Machine-learning estimates, not calculations

| Crystal | Symmetry | System | Functional | Remark | Result |
|---|---|---|---|---|---|
| monoclinic HfO2 | P21/c | Lu-on-Hf substitution paired with one Ag atom in place of a host Hf atom at nearest-neighbour distance | surrogate HSE06 | shallow levels aren't counted | (0/-1) level measured from the valence band maximum 0.82 eV |
| α-quartz SiO2 | - | single Si vacancy in the first coordination shell of Mg on the Si sublattice | ML-predicted HSE06 | shallow levels aren't counted | transition level above valence band (-1/-2) 3.7 eV |
| hexagonal GaN | - | single Ge atom replacing Ga immediately neighbouring a single Na atom replacing Ga | estimated HSE06 | shallow levels aren't counted | ε(+1/0) referenced to the valence band edge 0.24 eV |
| β-Si3N4 | - | vacancy on the Si sublattice with one Sn atom in place of a host Si atom as its nearest neighbour | ML-HSE06 | shallow levels aren't counted | transition level above valence band (-1/-2) 1.76 eV |
| ZnTe | - | Be interstitial with charge +2, zinc-blende | ML-HSE06 | - | energy barrier for diffusion (excluding formation) 0.59 eV |
| zinc-blende InP | F-43m | S-on-P substitution and substitutional Ga on the In site on neighbouring sites | ML-HSE06 | - | binding energy (positive if they attract) (Fermi level at the conduction band's bottom) -0.03 eV |
| HfO4Si | I41/amd, No. 141 | defect pair of vanadium in an interstitial position and Hf on the Si site | estimated HSE | - | association energy (Hf(Si)⁰ + vanadium(i)⁺¹ -> (Hf(Si)-vanadium(i))⁺¹, positive = bound) 0.61 eV |
| Y2O3 | Ia-3 | interstitially diffusing Pt [+1], bixbyite | ML-estimated r2SCAN | - | migration barrier 1.12 eV |
| Ge | Fd-3m | +1 state of P(Ge) diffusing via V(Ge), diamond-cubic | estimated r2SCAN | - | migration barrier 1.46 eV |
| cubic Sc2O3 | Ia-3 | F on O's site next to interstitial Na | surrogate HSE06 | shallow levels aren't counted | transition level above valence band (+2/0) 4.86 eV |
| silicon | - | Ag interstitial [0] | estimated r2SCAN | - | kinetic barrier to long-range diffusion 0.36 eV |
| w-AlN | - | complex of As at a site normally held by N and the Sn-on-Al substitution at nearest-neighbour separation | ML-estimated HSE06 | - | binding energy at E_F = the valence band's top -1.23 eV |
| rutile GeO2 | - | S_O-V_Ge pair | ML-estimated HSE06 | - | binding energy (positive if they attract) (S_O(+4) + v_Ge(0) → S_O–v_Ge(+4)) 7.33 eV |
| bulk 2H-WS2 | - | nearest-neighbor pair of magnesium replacing a tungsten atom and substitutional magnesium on the tungsten sublattice | ML-HSE06 | shallow levels aren't counted | ε(0/-1) measured down from the conduction band edge 1.02 eV |
| α-Al2O3 | - | Na on Al's site next to Ti on Al's site | ML-estimated HSE06 | shallow levels aren't counted | thermodynamic charge transition level (+2/+1) from the valence band 0.22 eV |
| beta-Ga2O3 | C2/m | Fe on Ga's site next to interstitial Na | ML-predicted HSE06 | - | binding energy of the +2 complex -0.26 eV |
| CdTe | - | +5 state of Nb(i), zinc-blende | surrogate r2SCAN | - | migration barrier 1.68 eV |
| CuAu-I ordered InGaAs2 | - | Cl on the As site next to interstitial H, an ordered alloy | ML-estimated HSE06 | - | binding energy (positive if they attract) (between neutral defects) 0.56 eV |
| ZnS | F-43m | +4 state of Ru on interstitial sites, zinc-blende | ML-estimated r2SCAN | - | migration barrier 1.62 eV |
| 4H-SiC | - | O occupying one C site next to Pt at a site normally held by C | ML-HSE06 | - | binding energy for E_F pinned at the valence band's top -1.29 eV |
| wurtzite BeO | - | complex of a La_Be substitution and a V_Be vacancy | estimated HSE06 | - | binding energy (positive if they attract) (Fermi level at the conduction band's bottom) 0.27 eV |
| bixbyite In2O3 | Ia-3 | missing O atom beside Zn substituting for In | estimated HSE06 | - | charge-conserving binding energy for Zn_In(0) + v_O(+2) → Zn_In–v_O(+2) 0.85 eV |
| cubic GaAs | - | Nb on Ga's site next to interstitial Cl | ML-predicted HSE06 | - | binding energy (positive if they attract) (Nb_Ga(+1) + Cl_i(-1) → Nb_Ga–Cl_i(0)) 0.89 eV |
| GaP | - | interstitially diffusing Be carrying total charge +2, zinc-blende | ML-r2SCAN | - | migration barrier 0.78 eV |